Formula	Space group	Functional	Remark	Highest-frequency Γ mode without LO–TO splitting [cm⁻¹]
Mg3ScBO6	R3m	ML-r²SCAN	without LO-TO splitting	1095
CaFeCu2O3	Ibam	ML-r2SCAN+U	without LO-TO splitting	656
Cu2ZnSiOS3	P-1	ML-r2SCANh	without LO-TO splitting	813
Sc4InC2As	Pmma	ML-r²SCAN	without LO-TO splitting	592
RbBaInMoO6	F-43m	ML-r²SCAN	without LO-TO splitting	823
Rb2Co3S4	Ibam	ML-r²SCAN	without LO-TO splitting	336
TiZrSn	P2	ML-r²SCAN	without LO-TO splitting	254
Lu2Ti2O7	C2/m	ML-r²SCAN	without LO-TO splitting	884
C4H4Br2O2	Pbca	ML-r²SCAN	without LO-TO splitting	3221
Zr4Si4SnPb3O24	P-4m2	ML-HSE	without LO-TO splitting	970
K2Ni3Ge5O14	P-1	ML-r2SCAN+U	without LO-TO splitting	886
Ca2Co(OH)6	P21/c	ML-r2SCAN+U	without LO-TO splitting	3775